Values estimated by a neural network for known or invented materials

[ML-r2SCAN with HSE06 band edges] LiLa3SiS7 (space group P63), B on Si's site, in the growth that favours it most (remark: further charges may be stable): defect formation energy E^f for a mid-gap Fermi level = 0.19 eV
[ML-r2SCAN with HSE06 band edges] Ho2Si2O7 (space group Pnma, #62), oxygen on the silicon site (O_Si), in the growth that favours it most (remark: further charges may be stable): defect formation energy E^f for a mid-gap Fermi level = 5.85 eV
[ML-r2SCAN with HSE06 band edges] LaTaO4 (lanthanum orthotantalate) (space group Pnc2, #30), tantalum on the lanthanum site (Ta_La), in the growth that favours it most (remark: further charges may be stable): defect formation energy E^f for a mid-gap Fermi level = -1.56 eV
[ML-r2SCAN+rVV10 with HSE06 band edges] ZnBa2Sb2 (space group Ibam, #72), potassium at the barium position (K_Ba), in the growth that favours it most (remark: further charges may be stable): defect formation energy E^f for a mid-gap Fermi level = 0.11 eV
[ML-r2SCAN+rVV10 with HSE06 band edges] In2SrP2 (space group P6_3/mmc, #194), sulfur at the phosphorus position (S_P), in the growth that favours it most (remark: further charges may be stable): defect formation energy E^f for a mid-gap Fermi level = 1.44 eV
[an ML model of the study of a defect (r2SCAN, against HSE06's band edges)] Bi2O2Te (space group I4/mmm), interstitial N (remark: further charges may be stable): defect formation energy at mid-gap under the most favorable growth conditions = 3.91 eV
[ML-r2SCAN with HSE06 band edges] IrSbSe (space group Pbca, #61), fluorine interstitial (F_i), in the growth that favours it most (remark: further charges may be stable): defect formation energy E^f for a mid-gap Fermi level = 1.88 eV
[ML-r2SCAN with HSE06 band edges] GeSi2O6 (space group C2/c, #15), oxygen-site vacancy (V_O), in the growth that favours it most (remark: further charges may be stable): defect formation energy E^f for a mid-gap Fermi level = 1.33 eV
[ML-r2SCAN with HSE06 band edges] ZnAg2O4 (space group I4_1/amd, #141), fluorine at the oxygen position (F_O), in the growth that favours it most (remark: further charges may be stable): defect formation energy E^f for a mid-gap Fermi level = 0.74 eV
[ML-r2SCAN+rVV10 with HSE06 band edges] InK3As2 (space group P-1, #2), arsenic on the indium site (As_In), in the growth that favours it most (remark: further charges may be stable): defect formation energy E^f for a mid-gap Fermi level = 0.52 eV
[ML-r2SCAN with HSE06 band edges] LaNbO4 (lanthanum orthoniobate) (space group I4_1/a, #88), fluorine at the oxygen position (F_O), in the growth that favours it most (remark: further charges may be stable): defect formation energy E^f for a mid-gap Fermi level = -0.18 eV
[ML-r2SCAN+rVV10 with HSE06 band edges] Rb2CuTaSe4 (space group Fddd), Ta on Cu's site, in the growth that favours it most (remark: further charges may be stable): defect formation energy E^f for a mid-gap Fermi level = 2.89 eV
[ML-r2SCAN+rVV10 with HSE06 band edges] TeSe2 (space group R-3m, #166), carbon interstitial (C_i), in the growth that favours it most (remark: further charges may be stable): defect formation energy E^f for a mid-gap Fermi level = 2.44 eV
[ML-r2SCAN with HSE06 band edges] orthorhombic AISe, interstitial selenium (Se_i), in the growth that favours it most (remark: further charges may be stable): defect formation energy E^f for a mid-gap Fermi level = 1.27 eV
[an ML model of the study of a defect (r2SCAN, against HSE06's band edges, with one trapped carrier's self-interaction removed)] Al7YN8 (space group Cm, #8), zirconium at the yttrium position (Zr_Y) (remark: further charges may be stable): defect formation energy at mid-gap under the most favorable growth conditions = -0.81 eV
[ML-r2SCAN+rVV10 with HSE06 band edges] Sr2BaAs2 (space group P-3m1, #164), silver interstitial (Ag_i), in the growth that favours it most (remark: further charges may be stable): defect formation energy E^f for a mid-gap Fermi level = 1.02 eV